Estimates, from a fitted model

Columns: ML-estimated melting point [kelvins]; ML-estimated Debye temperature [K]; ML-estimated thermal expansion coefficient [10⁻⁶ K⁻¹]; ML-estimated bulk modulus [GPa]
platinum calcium sulfide PtCaS = 1663 256 13 95
yttrium germanide YGe<sub>2</sub> = 1400 282 14 76
cobalt indium selenide Co<sub>3</sub>In<sub>2</sub>Se<sub>2</sub> = 1150 283 14 85
Ge<sub>3</sub>Pd<sub>2</sub> [P6<sub>3</sub>/mmc] = 984 268 14 119
Rb<sub>2</sub>SeI<sub>6</sub> [Fm-3m] = 699 109 43 13.9
Yb2Te3 = 1602 167 15 48.1
cesium europium oxide Cs<sub>3</sub>EuO<sub>3</sub> = 1129 161 21 29.5
Yb-In compound YbIn<sub>2</sub> = 1262 209 18 52
europium tantalum sulfide EuTa<sub>2</sub>S<sub>6</sub> = 1528 227 11 54
Mg-Be compound MgBe<sub>13</sub> = 1655 1175 11 103
Li2SrF4 = 1107 448 25 61
SeO = 496 189 32 18.6
Cr-Co-Yb compound CrCoYb [Pnma] = 1230 249 13 89
Ag12As4S13 = 759 141 17 28.6
iron antimonide FeSb [Pnma] = 1259 316 16 87
terbium sulfide Tb<sub>3</sub>S<sub>4</sub> = 2129 282 13 93
Cs2IrI6 = 813 96.4 40 12.2
SrBa(SiO<sub>3</sub>)<sub>2</sub> [C2/c] = 1805 415 12 77
Cs-K compound Cs<sub>0.78</sub>K<sub>1.22</sub> = 341 59.6 62 2.58
NiBr4 = 524 147 29 16.2
Sc-Mn compound Sc<sub>2</sub>Mn = 1356 317 13 66
copper silicide Cu<sub>6</sub>Si<sub>5</sub> = 957 419 14 123
yttrium technetium sulfide Y<sub>2</sub>Tc<sub>2</sub>S<sub>7</sub> = 1524 338 11 81
Cs3Sb2 = 838 105 33 13.3
Mg0.96Rh0.04B2 = 1988 1009 7.0 147
chromium ruthenium germanide CrRuGe = 1583 383 11 180
Ge<sub>2</sub>SO<sub>7</sub> = 902 404 10 45.5
niobium bismuth sulfide Nb<sub>2</sub>Bi<sub>4</sub>S<sub>11</sub> = 1183 209 14 36.1
Te<sub>0.99</sub>Se<sub>0.01</sub> = 695 152 28 19.3
CsAl = 695 128 32 10.9
Bi-Nd compound Bi<sub>17</sub>Nd<sub>2</sub> [R-3m] = 676 116 18 41.9
Bi<sub>12</sub>CS<sub>20</sub> = 977 181 17 37.2